# Surrogate-model predictions

We ran ML-r²SCAN on a crystalline W₃VN₄ gate on ZrO₂ (remark: a learned potential made the glass) and found that its ideal work of separation with unrelaxed surfaces is 2.49 J m-2. We ran ML-r²SCAN on a Ta₃Sn gate on HfO₂ (remark: a learned potential made the glass) and found that its ideal work of separation with unrelaxed surfaces is 1.27 J m-2. When LuW on amorphous HfO2 is calculated with ML-r²SCAN (remark: a learned potential made the glass), the ideal work of separation with unrelaxed surfaces is 3.65 J m-2. We ran ML-r²SCAN on AuGa on amorphous HfO2 (remark: a learned potential made the glass) and found that its ideal work of separation with unrelaxed surfaces is 1.02 J m-2. We ran ML-r²SCAN on a CuZr gate on ZrO₂ (remark: a learned potential made the glass) and found that its ideal work of separation with unrelaxed surfaces is 3.72 J m-2. When a largely disordered PbRu gate on ZrO₂, with 4.5 interfacial O atoms per nm² is calculated with ML-r²SCAN (remark: a learned potential made the glass), the ideal work of separation with unrelaxed surfaces is 2.04 J m-2. We ran ML-r²SCAN on a Sr₃Mn gate on HfO₂, with 4.5 interfacial O atoms per nm² (remark: a learned potential made the glass) and found that its ideal work of separation with unrelaxed surfaces is 2.89 J m-2. We ran ML-r²SCAN on crystalline NbTaN2 on amorphous SiO2 (remark: a learned potential made the glass) and found that its ideal work of separation with unrelaxed surfaces is 0.54 J m-2.